## amorphous Si89Zr11 oxynitride with 31% N
ML-r²SCAN+rVV10 results
remark: a learned potential made the glass
volumetric mass density: 2.85 g/cm3

## Ca3Rh4Ni (P4/mmm), Rh migration by the interstitial mechanism, path: the easiest
ML-r²SCAN on a learned potential's paths results
migration energy barrier: 0.48 eV

## interface of AlGaN (Al content 87.5%) with In0.1875Al0.4375Ga0.375N, (0001) orientation, at the in-plane lattice constant of GaN
ML-HSE06+SOC results
remark: this method failed a lab check
ΔEv (Al0.875Ga0.125N relative to In0.1875Al0.4375Ga0.375N): -0.40 eV

## nickel (I-43m), single aluminum impurity atom
ML-r2SCAN results
solution energy referenced to the solute's elemental chemical potential: -1.54 eV

## LaZrSb (I4/mmm)
ML-r2SCAN results
incompressibility: 72 GPa

## interface of gallium phosphide with InGaP (In content 43.75%), (001) orientation, at the in-plane lattice constant of InP
ML-HSE06+SOC results
remark: this method failed a lab check
ΔEc (In0.4375Ga0.5625P relative to GaP): 0.18 eV

## ScInO3 (R-3), N on the O site (N_O)
ML-HSE06 results
remark: further charges may be stable
(−/0) level relative to the valence band maximum: 2.32 eV

## rubidium tungstate (C2/m), Ca on the Rb site (Ca_Rb)
ML-r²SCAN with HSE06 band edges results
remark: further charges may be stable
(−/0) level relative to the valence band maximum: 6.07 eV

## Ba10Ag15Bi7As11 (Pm)
ML-r²SCAN+rVV10 results
formation enthalpy: -0.64 eV/atom

## SrMg2O3 (Pmmn)
ML-r²SCAN+rVV10 results
conduction-band effective mass: 0.45 m_e

## BiV2Se4 (P3m1)
ML-r2SCAN results
bare plasma frequency ωpl: 2.05 eV

## TiMn4Al10Pt (I4/mmm)
ML-r2SCAN results
incompressibility: 111 GPa

## MgCd2ZnSe4 (I-4), Ni on the Cd site (Ni_Cd)
ML-r²SCAN+rVV10 with HSE06 band edges results
remark: further charges may be stable
(0/+) level relative to the valence band maximum: 0.31 eV

## LuSc3Ga4O12 (Pna2_1)
ML-r2SCAN results
static relative permittivity: 18.2

## ScAlCr2O6 (R3)
ML-r²SCAN+U results
effective mass of holes: 6.9 m_e

## antimony (0001) bonded to Zr-terminated zirconium diboride (0001)
ML-r²SCAN+rVV10 results
remark: this method failed a lab check
work of interfacial separation per unit area: 2.04 J/m^2